{"compound": "ZnCo4S5", "space_group": "I-4m2, #119", "method": "ML-r²SCAN", "isotopically pure average lattice thermal conductivity at 300 K (r2SCAN, BTE) [W m-1 K-1]": 31}
{"compound": "K3NaSb16Se25S3", "space_group": "R3, #146", "system": "temperature: 300", "method": "ML-r2SCAN+rVV10", "isotopically pure average lattice thermal conductivity at 300 K (r2SCAN, BTE) [W m-1 K-1]": 0.4}
{"compound": "TaTi2V2BiO12", "space_group": "R-3, #148", "method": "ML-HSE", "estimated Eg [eV]": 2.6}
{"compound": "Rb3CrO4F", "space_group": "P-43m, #215", "method": "ML-r²SCAN", "remark": "without LO-TO splitting", "maximum zone-center phonon frequency (no LO-TO splitting) [cm^-1]": 903}
{"compound": "TaCo2", "space_group": "P6_222, #180", "system": "neutral vacancy on the Co sublattice (VCo), at the Co-rich extreme", "method": "ML-r²SCAN", "formation energy E_f [eV]": 1.8}
{"compound": "TlFeMoO4", "space_group": "P2_1/c, #14", "system": "(010) face", "method": "ML-r2SCAN+rVV10", "valence band maximum below the vacuum level [eV]": 4.0}
{"compound": "MnCo2O6", "space_group": "P-31m, #162", "method": "ML-GGA-PBEsol", "bulk modulus K [GPa]": 174}
{"compound": "non-crystalline 66HfO2·23MgO·11SiO2", "method": "ML-r2SCAN+rVV10", "remark": "a learned potential made the glass", "mass density ρm [g/cm^3]": 7.7}
{"compound": "non-crystalline As18Sb32Se50", "method": "ML-r2SCAN+rVV10", "remark": "a learned potential made the glass", "E-modulus [GPa]": 19}
{"compound": "platinum silicide on aluminum phosphide (110)", "method": "ML-r²SCAN", "interfacial energy per unit area (γ_int) [J m-2]": 0.8}
{"compound": "FeCoB8", "space_group": "Pmn21", "method": "ML-r²SCAN", "formation energy per atom [eV per atom]": 0.0}
{"compound": "Ra3Al4O9", "space_group": "R-3m, #166", "system": "O self-interstitial (O_i)", "method": "ML-HSE", "remark": "further charges may be stable", "(+/0) thermodynamic transition level above the valence band edge [eV]": 0.6}
{"compound": "ScTc", "space_group": "Pm-3m, #221", "system": "(211) face", "method": "ML-r²SCAN", "electron work function [eV]": 3.4}
{"compound": "manganese antimonide in contact with a-HfO2", "method": "ML-r²SCAN", "remark": "a learned potential made the glass", "ideal work of separation with unrelaxed surfaces [J m-2]": 0.3}
{"compound": "non-crystalline 63.9SiO2·18.3P2O5·13HfO2·4.7ZrO2", "method": "ML-r2SCAN+rVV10", "remark": "a learned potential made the glass", "E_form [eV per atom]": -2.9}
{"compound": "Y2Bi2Mo3W3O24", "space_group": "P-1, #2", "method": "ML-r2SCANh", "static dielectric constant": 15}